Machine-learning estimates, not calculations

3C-SiC in F-43m, Mo–Al defect pair (Mo_{C}–Al_{C}) by ML-estimated HSE → E_bind (> 0 is attractive) for Al_{C}^{•} + Mo_{C}^{••} -> (Al_{C}-Mo_{C})^{•••} 0.04 eV
diamond cubic Si in Fd-3m, interstitial Fe next to interstitial Fe by ML-HSE → E_bind (> 0 is attractive) for Fe_{i}^{×} + Fe_{i}^{×} -> (Fe_{i}-Fe_{i})^{×} 0.35 eV
monoclinic ZrHfO4 in Pc, Cu–Ga defect pair (Cu_{i}–Ga_{Hf}), ordered alloy by ML-HSE → E_bind (> 0 is attractive) for Ga_{Hf}′ + Cu_{i}^{••} -> (Ga_{Hf}-Cu_{i})^{•} 1.03 eV
α-quartz SiO2 in P3221, interstitial Be next to interstitial K by ML-estimated HSE → E_bind (> 0 is attractive) for E_F = E_v + E_g/2 -1.13 eV
wurtzite GaN in P6_3mc, Zn–Mo defect pair (Zn_{Ga}–Mo_{Ga}) by ML-predicted HSE → E_bind (> 0 is attractive) for neutral pair from neutral constituents 2.75 eV
alpha-SnO in P4/nmm, Sc–Sc defect pair (Sc_{Sn}–Sc_{Sn}) by estimated HSE → E_bind (> 0 is attractive) for Sc_{Sn}^{•} + Sc_{Sn}^{•} -> (Sc_{Sn}-Sc_{Sn})^{••} -0.08 eV
rhombohedral perovskite AlLaO3, Mn–In defect pair (Mn_{Al}–In_{La}) by ML-predicted HSE → E_bind (> 0 is attractive) for In_{La}^{×} + Mn_{Al}′′ -> (In_{La}-Mn_{Al})′′ 0.28 eV
alpha-Al2O3 in R-3c, La on Al's site next to Nb on Al's site by surrogate HSE → E_bind (> 0 is attractive) for La_{Al}^{×} + Nb_{Al}^{••} -> (La_{Al}-Nb_{Al})^{••} 0.41 eV